Surrogate-model predictions

Q: What does ML-predicted HSE06 give for vacancy-mediated beryllium diffusion on the scandium sublattice in bixbyite Sc2O3 (q = -4)?
A: The migration barrier is 1.96 eV.

Task: estimate the ML-predicted HSE06 result for Ga on Hf's site next to P on Zr's site in HfZrO4 [Pc] (an ordered alloy) (remark: shallow levels aren't counted).
Answer: transition level above valence band (-2/-4) 5.08 eV

Task: estimate the ML-estimated HSE06 result for F on Si's site next to Mg on Si's site in 4H-SiC [P63mc] (remark: shallow levels aren't counted).
Answer: transition level above valence band (-2/-3) 3.01 eV

Q: What does ML-estimated HSE06 give for hafnium-site tungsten paired with hafnium-site boron (WHf–BHf) in monoclinic HfO2?
A: The binding energy (positive if they attract) (B_Hf(-2) + W_Hf(-1) → B_Hf–W_Hf(-3)) is 0.13 eV.

Task: estimate the ML-predicted r²SCAN result for Y migration by the interstitial mechanism in Si [Fd-3m] (diamond-cubic, charge +1).
Answer: migration barrier 1.69 eV

Q: What does ML-predicted HSE06 give for an oxygen self-interstitial paired with oxygen-site nitrogen (O_{i}–N_{O}) in alpha-quartz SiO2?
A: The binding energy (positive if they attract) (N_O(-1) + O_i(0) → N_O–O_i(-1)) is 1.98 eV.

Q: What does ML-estimated HSE06 give for K on Ge's site next to P on Ge's site in diamond-cubic Ge [Fd-3m]?
A: The binding energy (positive if they attract) (between neutral defects) is 1.75 eV.

Task: estimate the ML-HSE06 result for a carbon interstitial defect paired with oxygen-site fluorine (C_{i}–F_{O}) in rutile TiO2 [P42/mnm, tetragonal].
Answer: binding energy (positive if they attract) (F_O(+1) + C_i(+4) → F_O–C_i(+5)) -0.05 eV

Task: estimate the ML-predicted HSE06 result for lanthanum-site iron paired with oxygen-site carbon (FeLa–CO) in hexagonal La2O3.
Answer: binding energy (positive if they attract) (C_O(+1) + Fe_La(-1) → C_O–Fe_La(0)) 1.99 eV

Q: What does ML-HSE06 give for Ba_{i} migration in wurtzite GaN (q = +2)?
A: The migration barrier is 1.19 eV.

Q: What does ML-estimated HSE06 give for Ga on O's site next to Ge on Ga's site in beta-Ga2O3 [C2/m]?
A: The binding energy (positive if they attract) (Ga_O(0) + Ge_Ga(+1) → Ga_O–Ge_Ga(+1)) is 0.61 eV.

Q: What does surrogate HSE06 give for oxygen-site selenium paired with aluminum-site iron (SeO–FeAl) in corundum (Al2O3) (remark: shallow levels aren't counted)?
A: The transition level above valence band (+3/+2) is 0.69 eV.

Task: estimate the ML-HSE06 result for tungsten-site tantalum paired with tungsten-site magnesium (TaW–MgW) in 2H-WS2 [P63/mmc, hexagonal].
Answer: binding energy (positive if they attract) (Fermi level at the conduction band's bottom) -1.51 eV

Task: estimate the estimated HSE06 result for Ti_{i} migration in tetragonal SnO (q = +1).
Answer: migration barrier 1.05 eV

Task: estimate the ML-r²SCAN result for Cr_{i} migration in diamond-cubic C (q = +3).
Answer: migration barrier 2.28 eV

Task: estimate the estimated HSE06 result for As on N's site next to interstitial N in wurtzite AlN [P63mc].
Answer: binding energy (positive if they attract) (As_N(0) + N_i(0) → As_N–N_i(0)) 0.61 eV